compound; symmetry; case; method; remark; result
amorphous Hf0.8Fe0.11Nb0.09; -; -; ML-r²SCAN; a learned potential made the glass; ρ 13.14 g/cc
Li2Te(111) covered by PtS(110); -; -; ML-r2SCAN+rVV10 with HSE06 band edges; -; valence-band edge of PtS above that of Li2Te 0.35 eV
amorphous Zr0.79Hf0.21; -; -; ML-r²SCAN; "a learned potential made the glass; the modulus is about 15% above a fully relaxed glass's"; Young's modulus E 67 GPa
NiAl in contact with CdS(10-10); -; -; ML-r²SCAN; -; interface energy per unit area 1.08 J/m^2
LiCuO; I4/mmm, No. 139; substitutional chlorine impurity at the oxygen site; ML-DD-RSH-CAM; further charges may be stable; charge-state transition level (0/-) referenced to the VBM 2.45 eV
Si1−xGex (x = 0.75)/Si0.75Ge0.125Sn0.125 interface, coherently strained to (001)-oriented InP; -; -; ML-HSE06 + spin-orbit coupling; this method failed a lab check; valence-band edge of Si0.25Ge0.75 above that of Si0.75Ge0.125Sn0.125 0.24 eV
C9H12N4O; P21, No. 4; -; ML-HSE; -; estimated energy gap 4.61 eV
P-3m1 Ag2F(01-11) on P63/mmc MoSe2(0001), fit 2; -; -; ML-r2SCAN+rVV10; this method failed a lab check; interfacial work of separation 0.60 J/m^2
NaPbScF6; P3m1, No. 156; -; ML-r2SCAN+U; -; hole effective mass mh* 3.05 m₀
As2Se3(010) covered by Nb2O5(100); -; -; ML-r2SCAN+rVV10 with HSE06 band edges; -; valence-band edge of Nb2O5 above that of As2Se3 -2.73 eV
monolayer SnS2 on Au(100); -; -; ML-r2SCAN+rVV10 with HSE06 band edges; this method failed a lab check; Schottky barrier height for electrons 0.18 eV
amorphous Ge0.12Sb0.51Se0.37; -; -; ML-r2SCAN with HSE06's shift; "a learned potential made the glass; this method failed a lab check"; estimated E_Tauc 0.49 eV
monolayer GaSe on VTe2; -; -; ML-r2SCAN+rVV10; -; unrelaxed interfacial cleavage energy 0.25 J/m^2
NiAl2S4; P-3m1, No. 164; substitutional fluorine impurity at the sulfur site; ML-r2SCAN+rVV10 with HSE06 band edges; further charges may be stable; charge-state transition level (+/0) referenced to the VBM 1.40 eV
NiGa3; Cmce; -; ML-r²SCAN; -; compression modulus 109 GPa
Hf3MoN6; Pnma; Hf on Mo's site; ML-HSE; further charges may be stable; charge-state transition level (+/0) referenced to the VBM 0.35 eV